Q: What does ML-r²SCAN+rVV10 give for Cu4Sn2I [R-3m]?
A: The modulus of rigidity is 17.7 GPa.

Task: estimate the ML-r2SCAN result for MnTi4Se8 [C2/m].
Answer: predicted VBM–CBM gap 0.00 eV